Estimates for ideal, clean interfaces

According to estimated r²SCAN+rVV10, Pm-3m TmAu(100) on R-3 Mo3Te4(10-11) has a work of separation per unit area of 2.3 J m-2. At the estimated r²SCAN+rVV10 level, a LaSn3(111)/YB6(111) stack shows a work of separation per unit area of 1.2 J m-2. According to estimated r²SCAN+rVV10, the Al(111)/Ta3N5(011) interface (remark: this method failed its lab check) has an interface separation energy of 1.3 J m-2. At the estimated r²SCAN+rVV10 level, a CsPbCl3(100)/CaHCl(001) stack shows a work of separation per unit area of 0.3 J m-2. At the estimated r²SCAN+rVV10 level, P63/mmc Ti3AlC2(0001) on Pm-3m LuPd(111) shows a work of separation per unit area of 3.2 J m-2. At the estimated r²SCAN+rVV10 level, a Ti2InN(0001)/HfMo2(100) stack shows a work of separation per unit area of 4.5 J m-2. At the estimated r²SCAN+rVV10 level, a Co2Si(001)/Bi(01-12) stack shows a work of separation per unit area of 1.9 J m-2. According to estimated r²SCAN+rVV10, a Nb(111)/LaRh(010) stack has a work of separation per unit area of 2.5 J m-2. At the estimated r²SCAN+rVV10 level, a K(111)/AlP(111)B stack (remark: this method failed a lab check: work of separation) shows a work of separation per unit area of 1.3 J m-2. At the estimated r²SCAN+rVV10 level, a K2MgH4(001)/K2Se(111) stack shows a work of separation per unit area of 0.2 J m-2. According to estimated r²SCAN+rVV10, a Mo(100)/Ag2BaGeS4(001) stack (remark: this method failed a lab check: work of separation) has a work of separation per unit area of 2.6 J m-2. According to estimated r²SCAN+rVV10, a CoGa3(001)/NaI(100) stack (remark: this method failed a lab check: work of separation) has a work of separation per unit area of 0.6 J m-2.